Machine-learning estimates, not calculations

Pm3̄m LaPb₃(111) on top of R3̄m CdCl₂(0001) was studied in estimated r²SCAN+rVV10 (remark: this method failed a lab check: work of separation), where its work per unit area to separate the interface into two free surfaces equals 0.28 J/m².

P6/mmm TiB₂(101̄1) on top of P6/mmm YGa₂(0001) was studied in estimated r²SCAN+rVV10, where its work per unit area to separate the interface into two free surfaces equals 2.7 J/m².